Estimated by a model fitted to DFT

{"formula": "P63/mmc Tc(0001)/F-43m ZnS(110)", "xc": "surrogate r2SCAN+rVV10", "remark": "this method failed a lab check: work of separation", "work of separation [J/m²]": 1.88}
{"formula": "Cmcm YGe3(010)/Pnma Nb2C(100)", "xc": "surrogate r2SCAN+rVV10", "work of separation [J/m²]": 3.28}
{"formula": "Immm Ti3B4(001)/P42/mnm MoO2(100)", "xc": "surrogate r2SCAN+rVV10", "work of separation [J/m²]": 2.8}
{"formula": "CuPd(110)/LiAlO2(100) stack", "xc": "surrogate r2SCAN+rVV10", "remark": "this method failed a lab check: a work of adhesion's change between two substrates", "work of separation [J/m²]": 0.76}
{"formula": "P4/nmm LaSF(101)/F-43m GaAs(100)", "xc": "surrogate r2SCAN+rVV10", "work of separation [J/m²]": 0.95}
{"formula": "Fd-3m TiW(110) [bcc (110)]/P6222 CrSi2(10-10)", "xc": "surrogate r2SCAN+rVV10", "remark": "this method failed a lab check: work of separation", "work of separation [J/m²]": 4.67}
{"formula": "Pca21 ZrO2(100)/R-3c GaF3(01-12)", "xc": "surrogate r2SCAN+rVV10", "work of separation [J/m²]": 1.87}
{"formula": "P4/mmm TiAl(101)/Pm-3m ScRh3(111)", "xc": "surrogate r2SCAN+rVV10", "work of separation [J/m²]": 4.93}